Surrogate-model predictions for possibly hypothetical materials (not first-principles results).

Calculations on La6Pt2In in C2/m with ML-r2SCAN meta-GGA yield a C11 of 64 GPa. Calculations on magnesium molybdenum nitride (MgMoN2) in R-3m, no. 166 with ML-r2SCAN meta-GGA yield a C11 of 526 GPa. With ML-r2SCAN meta-GGA, we obtain for intermetallic La6Ag2Bi in P-3m1, no. 164 a C11 of 61 GPa. Calculations on intermetallic LuAu2Nb2 in P4/nmm, no. 129 with ML-r2SCAN meta-GGA yield a C11 of 187 GPa.